# ML estimates for real and hypothetical materials (not first-principles results)

ML-r2SCAN+rVV10 run on melt-quenched amorphous Ga₂Ge₅₈Se₄₀ (remark: a learned potential made the glass) finished: tensile modulus = 42.9 GPa
ML-r²SCAN run on Ca [Im3̄m], Cu as a dilute alloying solute finished: enthalpy of dissolution of the solute from its elemental form = 0.72 eV
ML-DD-r2SCANH with spin-orbit coupling run on CsScGa₂NbO₅(BiO₄) [P1̄] finished: predicted band gap E_g = 6.04 eV
ML-r2SCAN+rVV10 run on KBaInP₂ [C2/m], at 300 kelvin finished: phonon thermal conductivity of the isotopically pure crystal = 1.64 W/m-K
ML-r2SCAN+rVV10 with HSE06 band edges run on Ca₃SnO(110)/beryllium oxide (101̄0) heterojunction finished: valence band step from BeO to Ca₃SnO = 6.57 eV
ML-r²SCAN run on Na₂Ge₂O₅(010) [Imm2] finished: surface energy = 0.61 J m-2
ML-r²SCAN run on Al₄GeS₄(110) [I4̄] finished: valence band maximum below the vacuum level = 5.82 eV
ML-HSE run on Sc₂ONb₃ [P1] finished: predicted band gap E_g = 0.00 eV
ML-r2SCAN+rVV10 with HSE06 band edges run on diamond-structured carbon(111)–cerium(001) interface finished: barrier height Φ_Bn = 3.83 eV
ML-r²SCAN run on CaY₈Bi₇Te₂₄ [R3m] finished: predicted band gap E_g = 0.00 eV
ML-r²SCAN run on Ca2Pr4NbSe3N5 [P-1], (01-1) surface, from the bulk band edges (remark: 4f levels left out) finished: valence band maximum below the vacuum level = 4.13 eV
ML-r2SCAN+rVV10 run on Sc₁₉Cu₈Bi₂Sb₂O₇ [I4/mmm] finished: formation energy per atom = -1.54 eV per atom
ML-HSE run on Sn₁₅VTe₁₆ [Im3̄m] finished: predicted band gap E_g = 0.00 eV
ML-HSE06 on a learned potential's paths run on ZnSiO3 [C2/c], Zn migration by the interstitial mechanism, charge: 2, path: the easiest finished: diffusion barrier = 0.81 eV
ML-HSE run on Rb₃MnGa₂O₆(OH)₄ [P2] finished: predicted band gap E_g = 1.83 eV
ML-r2SCAN with hybrid band edges run on Ba₂Ta₂O₇/silicon (remark: a learned potential made the glass; this method failed a lab check) finished: conduction band step from Si to Ba₂Ta₂O₇ = 1.38 eV